SrAgTe₃As₃ (space group P312, No. 149) by ML-DFT-r2SCAN -> elastic tensor component C13 26 GPa
SrZr2Fe6CuN8 (space group P-3m1) by ML-DFT-r2SCAN -> crystal density 6.19 g/cm^3